Predictions of a model fitted to DFT for real and hypothetical materials:

## GaSb0.5As0.5/InAs, pseudomorphic on InAs0.5P0.5(001)
ML-HSE06 with spin–orbit coupling results
remark: this method failed a lab check
hole barrier from the first layer into the second: 0.34 eV

## CdTe/Hg0.5Zn0.0625Mg0.4375Te, pseudomorphic on CdTe(001)
ML-HSE06 with spin–orbit coupling results
remark: this method failed a lab check
hole barrier from the first layer into the second: 0.00 eV

## Ge0.4375Si0.5625/Sn0.09375Si0.90625, pseudomorphic on Ge(001)
ML-HSE06 with spin–orbit coupling results
remark: this method failed a lab check
hole barrier from the first layer into the second: 0.11 eV

## InAs/In0.5Ga0.5As on InP(001)
ML-HSE06 with spin–orbit coupling results
remark: this method failed a lab check
hole barrier from the first layer into the second: 0.14 eV

## In0.3125Al0.125Ga0.5625P0.6875Sb0.3125/Ge on GaAs(001)
ML-HSE06 with spin–orbit coupling results
remark: this method failed a lab check
hole barrier from the first layer into the second: -0.32 eV

## InP/Al0.5Ga0.5As0.375Sb0.625, pseudomorphic on InP(001)
ML-HSE06 with spin–orbit coupling results
remark: this method failed a lab check
hole barrier from the first layer into the second: -0.77 eV

## In0.375Ga0.625As0.25Sb0.75/In0.875Al0.125As0.5625Sb0.4375, pseudomorphic on AlAs0.125Sb0.875(001)
ML-HSE06 with spin–orbit coupling results
remark: this method failed a lab check
hole barrier from the first layer into the second: 0.17 eV

## Si0.21875Ge0.78125/GaP0.5Sb0.5 on Ge(110)
ML-HSE06 with spin–orbit coupling results
remark: this method failed a lab check
hole barrier from the first layer into the second: 0.04 eV